Estimates, from a fitted model

Columns: ML-estimated fundamental band gap [eV]; ML-estimated T_m [kelvin]
InAgGeSe4 1.69, 989
MgCdGeO4 4.18, 1666
Sr2Mg0.08Fe0.92BiS5 1.08, 1327
Na0.85Ca0.15YTe4O10 3.92, 1108
SnAsS 0.99, 951
GeS1.9Se0.1 3.17, 1009
In0.48Ga0.52As0.6P0.4 1.36, 1240
TaCu3Se0.12S3.88 2.77, 1385
Fe2BAs3O12 3.07, 1162
CaLa2Ti2.85V0.15O10 3.10, 1935
EuZrAs2Se8 1.06, 1010
Sb1.84Y0.16Se3 1.03, 932
Lu3Al3SiB6O20 7.54, 1685
Ta2Si2Sn2Ru5 0.59, 1871
K2Ba3(P2O7)2 6.56, 1427
Ta6Zn3Ga2Se3S18 1.36, 1361
Hg0.97Au0.03Br 2.40, 524
Eu4Gd6HfS15 1.47, 1858
Rb2ZrI4Br2 2.24, 913
BaMnSeF 2.12, 1512
SiN (silicon mononitride) 3.77, 1840
ErPdSb 0.22, 1776
RbBr0.05I0.95 5.84, 899
Eu3Cu2Si2Se8 2.06, 1281